According to ML-HSE06 hybrid DFT, Ca5Ti4Ga6Tc2O26 [Cc, No. 9] has an optical permittivity ε_opt of 4.28.
According to ML-r2SCAN meta-GGA, amorphous Al49As38La13 oxide (remark: a learned potential made the glass) has an energy of formation of -2.77 eV per atom.
According to an ML model of a learned potential, amorphous Sb42As35S23 has a mass density of 5.03 g/cc.
At the ML-r2SCAN meta-GGA level, the (010) surface plane of ScGa7Se20 [Cm, No. 8] shows a valence band maximum below the vacuum level of 5.55 eV.
At the ML-r2SCAN meta-GGA level, K2Ba2O3 [C2/m, No. 12] (remark: without LO-TO splitting) shows an ω_max(Γ) of 412 cm⁻¹.
According to ML-r2SCAN meta-GGA, crystalline TaTiC2 on amorphous SiO2 (remark: a learned potential made the glass; this method failed a lab check) has a Φ_m,eff of 3.99 eV.
At the ML-r2SCAN with HSE06 band edges level, a La5Si3/c-BN(001) stack (remark: this method failed a lab check) shows a Schottky barrier Φ_n of 3.41 eV.
According to ML-r2SCAN meta-GGA, the a-SiO2/a-HfO2 heterostructure with a ternary oxide interlayer of 75 cation% Be and 25 cation% Gd (remark: a learned potential made the glass; this method failed a lab check; the HfO2 is largely crystalline) has a threshold voltage shift ΔV_th of -0.089 V.
According to ML-HSE06 hybrid DFT, RbCa2(HVO4)(H2VO4)3·2H2O [P1, No. 1] has an estimated band-gap energy of 4.88 eV.
At the ML-RPBE level, the (100) surface plane of Sc2Hf6P7 [Fm-3m, No. 225] shows a RPBE adsorption energy of H of -0.22 eV.
At the ML-r2SCAN with HSE06 band edges level, TiNi3 on SiGe(001) (remark: this method failed a lab check) shows a Schottky barrier Φ_n of 0.62 eV.
At the ML-r2SCAN with HSE06 band edges level, a TaRu/InAs(001) stack (remark: this method failed a lab check) shows a Schottky barrier Φ_n of -0.35 eV.